ML-r²SCAN+rVV10 with HSE06 band edges predicts that the cubic antiperovskite K3OI (110)/tetragonal CdAs2 (100) interface has a valence band offset (K3OI relative to CdAs2) of -0.37 eV.